Estimates, from a fitted model

For each compound: ML-estimated thermal conductivity [W/(cm K)]; ML-estimated bulk modulus [GPa]
Fe₂Si₃: 0.106 177
LiK₄ClO₂: 0.0156 25.1
K₂N₂PbO₇: 0.0082 25.9
NaSmO₂: 0.0415 86
Ag₉BO₆: 0.0101 77
EuInO₃ (No. 62): 0.056 166
Cu₃NbS₃.₇Se₀.₃: 0.0319 44.1
AgLaSe₂: 0.0092 56
Sr₆Nd₆GaBiO₁₈: 0.0126 109
Pb₀.₉₆Sn₀.₀₄S: 0.0165 53
Zr3BrN4: 0.084 126
Cu₀.₆₈Ag₀.₂₇Tl₀.₀₃InTe₂: 0.0152 40.0
Gd₀.₈Ce₀.₂NiBi: 0.0208 84
Ca₀.₈Sr₀.₂F₂: 0.0426 79
Bi₁.₉₉Cu₀.₀₁O₃: 0.0127 57
Yb₂Lu₂Er₂Ge₆O₂₁: 0.0358 146